Machine-learning estimates, not calculations

estimated r2SCAN+rVV10 gives a MnAs(101̄0)/ZrTe₅(010) junction an ideal work of separation (W_sep) of 0.29 J m⁻². estimated r2SCAN+rVV10 gives a Hf(0001)/PrScO₃(101) junction (remark: this method failed a lab check: work of separation) an ideal work of separation (W_sep) of 2.36 J m⁻².